{"compound": "Co1 F6 K2 Mg1", "space_group": "P4/mmm, No. 123", "method": "ML-HSE06", "optical dielectric constant": 2.12}
{"compound": "TiAlFe9W5O26", "space_group": "P-1", "method": "ML-HSE06, on the structure from r²SCAN+U", "optical dielectric constant": 5.49}
{"compound": "La1 O6 Sb1 Si1", "space_group": "P2₁/m, No. 11", "method": "ML-r2SCAN", "electronic contribution to the dielectric constant from r2SCAN": 3.56}
{"compound": "Cs1 O5 Sc2 Y1", "space_group": "Pn3̄, No. 201", "method": "ML-r²SCANh", "optical dielectric constant": 3.76}
{"compound": "Cs1 Hg2 K3 Si2 Te8", "space_group": "P1̄, No. 2", "method": "ML-r²SCAN and r²SCAN+rVV10", "optical dielectric constant": 6.07}
{"compound": "C₄H₄N₆O₂", "space_group": "P2₁/c, No. 14", "method": "ML-HSE06, on the structure from r²SCAN+U", "high-frequency dielectric constant (HSE06)": 2.94}
{"compound": "La2TiPO6", "space_group": "P21/c", "method": "ML-HSE06", "optical dielectric constant": 4.66}
{"compound": "TiSnBr6", "space_group": "R-3", "method": "ML-r2SCAN", "electronic contribution to the dielectric constant from r2SCAN": 7.07}
{"compound": "C₁₅H₂₂O₃", "space_group": "P1, No. 1", "method": "ML-HSE06", "optical dielectric constant": 2.47}
{"compound": "Al1 In1 Ir1 O6", "space_group": "P3̄1c, No. 163", "method": "ML-r²SCAN and HSE06", "optical dielectric constant": 6.75}
{"compound": "Mg1 Se2", "space_group": "Pa3̄, No. 205", "method": "ML-HSE06, on the structure from r²SCAN", "high-frequency dielectric constant (HSE06)": 6.05}
{"compound": "Ca3 Co12 O38 Sb6 Te1", "space_group": "I4/m, No. 87", "method": "ML-r2SCAN", "optical dielectric constant": 5.83}
{"compound": "Eu2 Re6 S11", "space_group": "R3̄c, No. 167", "method": "ML-HSE06", "optical dielectric constant": 8.5}
{"compound": "Al2 O3 P2 Si1 Sr1", "space_group": "P2₁2₁2₁, No. 19", "method": "ML-HSE06", "optical dielectric constant": 4.15}
{"compound": "Mg2 N3 Nb1", "space_group": "C2/m, No. 12", "method": "ML-r2SCAN", "electronic contribution to the dielectric constant from r2SCAN": 8.2}
{"compound": "Na6 O4 Zn1", "space_group": "P4₂/nmc, No. 137", "method": "ML-r2SCAN", "optical dielectric constant": 2.93}
{"compound": "thorium dinitride", "space_group": "C2/c, No. 15", "method": "ML-HSE06", "optical dielectric constant": 7.85}
{"compound": "Bi2 Hg1 Se12 Si3 Tl6", "space_group": "I4̄2m, No. 121", "method": "ML-r²SCAN and r²SCAN+rVV10", "optical dielectric constant": 9.2}
{"compound": "strontium niobium oxynitride", "space_group": "Pmc2₁, No. 26", "method": "ML-r²SCANh", "optical dielectric constant": 5.84}
{"compound": "TaNbCu2O6", "space_group": "R3", "method": "ML-r²SCAN+U and HSE06", "optical dielectric constant": 5.93}
{"compound": "Ba2 Be3 H12 Ra1", "space_group": "P3̄m1, No. 164", "method": "ML-r2SCAN", "optical dielectric constant": 3.70}
{"compound": "P1 Pb1 Se1", "space_group": "P2₁/c, No. 14", "method": "ML-r2SCAN", "electronic contribution to the dielectric constant from r2SCAN": 13.7}
{"compound": "Be1 Cl6 Zn2", "space_group": "F222, No. 22", "method": "ML-r2SCAN", "electronic contribution to the dielectric constant from r2SCAN": 2.76}
{"compound": "Bi1 Fe1 La2 O15 S3", "space_group": "C2/c, No. 15", "method": "ML-HSE06", "optical dielectric constant": 3.36}
{"compound": "Sr4CrTiAs2O12", "space_group": "P-1", "method": "ML-HSE06, on the structure from r²SCAN+U", "optical dielectric constant": 4.39}
{"compound": "Ca1 La2 O4", "space_group": "Fd3̄m, No. 227", "method": "ML-r²SCAN and HSE06", "optical dielectric constant": 3.46}
{"compound": "F8 Ga2 K1 Rb1 Zr1", "space_group": "Fd3̄m, No. 227", "method": "ML-HSE06", "optical dielectric constant": 2.39}
{"compound": "Be1 Po4 Rb3 Sc1", "space_group": "Pm, No. 6", "method": "ML-r2SCAN", "optical dielectric constant": 5.08}
{"compound": "BeAl2GeAs4", "space_group": "I-42m", "method": "ML-r2SCAN", "electronic contribution to the dielectric constant from r2SCAN": 9.8}
{"compound": "Rb2TeSe3", "space_group": "P213", "method": "ML-HSE06", "optical dielectric constant": 4.21}
{"compound": "Bi2 Ca1 O4", "space_group": "R3̄m, No. 166", "method": "ML-r2SCAN", "electronic contribution to the dielectric constant from r2SCAN": 4.50}
{"compound": "CsAu2PO4", "space_group": "I-42d", "method": "ML-r2SCAN", "optical dielectric constant": 3.29}